amorphous In12Zn6S82
functional: ML-r²SCAN with HSE06's shift
remark: a learned potential made the glass; this method failed a lab check
predicted Tauc band gap: 2.0 eV

amorphous Hf62C38 oxide
functional: ML-r²SCAN with HSE06's shift
remark: a learned potential made the glass; this method failed a lab check
predicted Tauc band gap: 5.5 eV

non-crystalline Nb0.48Ba0.31Ti0.17Si0.04O1.93
functional: ML-r²SCAN with HSE06's shift
remark: a learned potential made the glass; this method failed a lab check
predicted Tauc band gap: 4.5 eV

non-crystalline B0.4Y0.36Ba0.24O1.38
functional: ML-r²SCAN with HSE06's shift
remark: a learned potential made the glass; this method failed a lab check
predicted Tauc band gap: 5.7 eV

amorphous Mo59Nb41 oxide
functional: ML-r²SCAN with HSE06's shift
remark: a learned potential made the glass; this method failed a lab check
predicted Tauc band gap: 3.9 eV

amorphous B39Sr36Pb25 oxide
functional: ML-r²SCAN with HSE06's shift
remark: a learned potential made the glass; this method failed a lab check
predicted Tauc band gap: 3.5 eV

non-crystalline HfSiZrOxNy (Hf:Si:Zr = 73:18:9, O:N = 78:22)
functional: ML-r²SCAN with HSE06's shift
remark: a learned potential made the glass; this method failed a lab check
predicted Tauc band gap: 4.0 eV

amorphous Hf44Te39Bi17 oxide
functional: ML-r²SCAN with HSE06's shift
remark: a learned potential made the glass; this method failed a lab check
predicted Tauc band gap: 3.8 eV

non-crystalline B0.88Si0.12O1.56
functional: ML-r²SCAN with HSE06's shift
remark: a learned potential made the glass; this method failed a lab check
predicted Tauc band gap: 8.0 eV

amorphous Sb44Nb12S44
functional: ML-r²SCAN with HSE06's shift
remark: a learned potential made the glass; this method failed a lab check
predicted Tauc band gap: 0.9 eV

amorphous Ge10Te72Se18
functional: ML-r²SCAN with HSE06's shift
remark: a learned potential made the glass; this method failed a lab check
predicted Tauc band gap: 0.7 eV

non-crystalline SiBOxNy (Si:B = 68:32, O:N = 85:15)
functional: ML-r²SCAN with HSE06's shift
remark: a learned potential made the glass; this method failed a lab check
predicted Tauc band gap: 6.0 eV

amorphous Al50Si32La18 oxynitride with 39% N
functional: ML-r²SCAN with HSE06's shift
remark: a learned potential made the glass; this method failed a lab check
predicted Tauc band gap: 4.7 eV

amorphous Hf74Mo17P9 oxide
functional: ML-r²SCAN with HSE06's shift
remark: a learned potential made the glass; this method failed a lab check
predicted Tauc band gap: 4.0 eV

non-crystalline La0.71Mg0.29O1.355
functional: ML-r²SCAN with HSE06's shift
remark: a learned potential made the glass; this method failed a lab check
predicted Tauc band gap: 4.9 eV

non-crystalline Mg0.3Sb0.08Se0.62
functional: ML-r²SCAN with HSE06's shift
remark: a learned potential made the glass; this method failed a lab check
predicted Tauc band gap: 2.0 eV

amorphous Zr61Lu39 oxide
functional: ML-r²SCAN with HSE06's shift
remark: a learned potential made the glass; this method failed a lab check
predicted Tauc band gap: 5.2 eV

non-crystalline Si0.61Al0.24Ta0.08Sr0.07O1.85
functional: ML-r²SCAN with HSE06's shift
remark: a learned potential made the glass; this method failed a lab check
predicted Tauc band gap: 5.8 eV

melt-quenched amorphous Te0.54Si0.46Ox
functional: ML-r²SCAN with HSE06's shift
remark: a learned potential made the glass; this method failed a lab check
predicted Tauc band gap: 3.8 eV

amorphous Zn49W26Si25 oxide
functional: ML-r²SCAN with HSE06's shift
remark: a learned potential made the glass; this method failed a lab check
predicted Tauc band gap: 4.4 eV

non-crystalline Ge0.21Sb0.21S0.58
functional: ML-r²SCAN with HSE06's shift
remark: a learned potential made the glass; this method failed a lab check
predicted Tauc band gap: 1.6 eV

amorphous Zr51Ca49 oxide
functional: ML-r²SCAN with HSE06's shift
remark: a learned potential made the glass; this method failed a lab check
predicted Tauc band gap: 5.3 eV

amorphous Nb45Pb30La25 oxide
functional: ML-r²SCAN with HSE06's shift
remark: a learned potential made the glass; this method failed a lab check
predicted Tauc band gap: 3.8 eV

amorphous Ta74Nb13Al13 oxide
functional: ML-r²SCAN with HSE06's shift
remark: a learned potential made the glass; this method failed a lab check
predicted Tauc band gap: 4.5 eV